Predictions of a model fitted to DFT for possibly hypothetical materials (not calculations)

We ran ML-r²SCAN+rVV10 on a (311)-oriented surface of cubic FeGaMnTi (F-43m) and found that its surface energy is 2.17 J/m².
We ran ML-r²SCAN+rVV10 on Cmc21 Ca3Ti2O7(100) on R-3m BaTiF6(11-20) (remark: this method failed a lab check) and found that its W_sep is 0.65 J/m².
We ran ML-r²SCAN with HSE06 band edges on Al at the Si position in orthorhombic Ca₃OSi (Imma) (remark: further charges may be stable) and found that its (0/−) thermodynamic transition level above the valence band edge is 0.08 eV.
We ran ML-r²SCAN+rVV10 on a (100)-oriented surface of monoclinic K₂S₆Sn₂U (C2/m) (from the bulk band edges) and found that its valence band maximum below the vacuum level is 4.25 eV.